Surrogate-model predictions

Compound  Case  Method  Result
zircon, ZrSiO4  C on O's site next to interstitial Li  ML-estimated HSE06  charge-conserving binding energy for C_O(0) + Li_i(+1) → C_O–Li_i(+1) 0.49 eV
rutile SnO2  O vacancy beside substitutional Li on the Sn sublattice  estimated HSE06  binding energy (positive if they attract) (between neutral defects) 5.48 eV